Estimates from a network trained on simulations for materials that may not exist (not simulated directly):

* V₂AsPO₁₀ in Cc, interstitial oxygen (Oᵢ): ML-r2SCAN with HSE06 band edges (remark: further charges may be stable) (0/+) CTL above the VBM 1.82 eV